# Surrogate-model predictions for real and hypothetical materials (not calculations)

We ran ML-r2SCAN+rVV10 on a neutral Ac vacancy in Ac3AsS3 [R3c] (Ac-rich) and found that its defect formation energy is 6.8 eV.
We ran ML-r2SCAN meta-GGA on a neutral V_Ge center in ZrCu2Ge2 [I4/mmm, No. 139] (at the Ge-rich extreme) and found that its defect formation energy is 0.7 eV.
We ran ML-r2SCAN meta-GGA on a neutral V_O center in La2IrO6 [Pc, No. 7] (at the O-rich extreme) and found that its defect formation energy is 2.2 eV.
We ran ML-r2SCAN+rVV10 on a neutral N vacancy in Pr7KN8 [Fm-3m] (N-rich) and found that its defect formation energy is -0.3 eV.